At the ML-r²SCAN level, Ba₂Ta₂O₇ in C2/m, monoclinic (300 K) shows a C_V/V of 1.62 MJ/(m³ K).
At the ML-r²SCAN level, Y₃SiB₉O₂₀ in R3m, rhombohedral (300 K) shows a C_V/V of 2.33 MJ/(m³ K).
At the ML-r²SCAN level, Sr₂Al₆Ga₄Fe₃O₂₀ in P1̄, triclinic (300 K) shows a C_V/V of 2.55 MJ/(m³ K).
At the ML-r2SCAN+rVV10 level, LaAgTeSe in Cmm2, orthorhombic (300 K) shows a C_V/V of 1.42 MJ/(m³ K).
According to ML-r2SCAN+rVV10, CaSnSb₂ in I4̄2d, tetragonal (300 K) has a C_V/V of 1.10 MJ/(m³ K).
At the ML-r²SCAN level, Sr₃Pa₂SnWO₁₂ in P31m, trigonal (300 K) shows a C_V/V of 2.31 MJ/(m³ K).
At the ML-r2SCAN+rVV10 level, CdGa2GeAs4 in I-42m (at 300 K) shows a C_V/V of 1.64 MJ/(m³ K).
According to ML-r²SCAN, LiTa3O8 in P2 (at 300 K) has a C_V/V of 2.70 MJ/(m³ K).
According to ML-r2SCAN+U, La₂PtHfO₆ in R3̄, rhombohedral (300 K) has a C_V/V of 2.46 MJ/(m³ K).
At the ML-r2SCAN+U level, Na2Zn2Si3O10 in P21 (at 300 K) shows a C_V/V of 2.21 MJ/(m³ K).
According to ML-r²SCAN, SrLa4O7 in Pmn21 (at 300 K) has a C_V/V of 2.08 MJ/(m³ K).
At the ML-r2SCAN+rVV10 level, Zn₃NiTe₈O₂₀ in C2/c, monoclinic (300 K) shows a C_V/V of 2.36 MJ/(m³ K).
According to ML-r2SCAN+U, MnCd(BO₃)₂ in R3̄, rhombohedral (300 K) has a C_V/V of 2.64 MJ/(m³ K).
At the ML-r2SCAN+rVV10 level, Cd₁₀Hg₇Se₁₁S₆ in Pmn2₁, orthorhombic (300 K) shows a C_V/V of 1.45 MJ/(m³ K).
At the ML-r2SCAN+rVV10 level, CsMgAs in P4/nmm, tetragonal (300 K) shows a C_V/V of 1.29 MJ/(m³ K).
At the ML-r2SCAN+U level, Ho₂FeCrO₆ in P2₁/c, monoclinic (300 K) shows a C_V/V of 2.92 MJ/(m³ K).
According to ML-r2SCAN+rVV10, BiLuS3 in P21/m (at 300 K) has a C_V/V of 1.52 MJ/(m³ K).
According to ML-r²SCAN, ScHfPO₆ in P4₂nm, tetragonal (300 K) has a C_V/V of 2.70 MJ/(m³ K).
At the ML-r2SCAN+U level, Na21Ga2Fe9Mo2O32 in P-1 (at 300 K) shows a C_V/V of 2.93 MJ/(m³ K).
According to ML-r²SCAN, ordered Mg₀.₅Hg₀.₅BeS₂ in I4̄2m, tetragonal (300 K) has a C_V/V of 1.83 MJ/(m³ K).
According to ML-r²SCAN, SrCaPu₂TeMoO₁₂ in P312, trigonal (300 K) has a C_V/V of 2.22 MJ/(m³ K).
According to ML-r2SCAN+U, Bi₂ZnMnO₆ in C2/c, monoclinic (300 K) has a C_V/V of 2.79 MJ/(m³ K).
At the ML-r²SCAN level, Ba₃Gd(AlO₃)₃ in R3̄, rhombohedral (300 K) shows a C_V/V of 2.06 MJ/(m³ K).
At the ML-r2SCAN+U level, HgInMoF₆ in P312, trigonal (300 K) shows a C_V/V of 1.89 MJ/(m³ K).
According to ML-r2SCAN+rVV10, Cs₃AlO₃ in P2₁/c, monoclinic (300 K) has a C_V/V of 1.56 MJ/(m³ K).
According to ML-r²SCAN, Ra₂Gd₆Mo₅O₂₃ in C2/c, monoclinic (300 K) has a C_V/V of 2.44 MJ/(m³ K).
According to ML-r2SCAN+rVV10, RaSrSe₂ in R3̄m, rhombohedral (300 K) has a C_V/V of 1.18 MJ/(m³ K).
At the ML-r2SCAN+rVV10 level, Ba₇Sr₇Sc₂Mn₂S₁₉ in Cmce, orthorhombic (300 K) shows a C_V/V of 1.44 MJ/(m³ K).
According to ML-r²SCAN, Ga₃AsP₂ in P6₃mc, hexagonal (300 K) has a C_V/V of 1.74 MJ/(m³ K).
According to ML-r2SCAN+rVV10, DySI in P4/nmm, tetragonal (300 K) has a C_V/V of 1.27 MJ/(m³ K).
According to ML-r²SCAN, Ba3Hf2O7 in I4/mmm (at 300 K) has a C_V/V of 2.21 MJ/(m³ K).
According to ML-r²SCAN, FeZnSe2 in Cm (at 300 K) has a C_V/V of 1.76 MJ/(m³ K).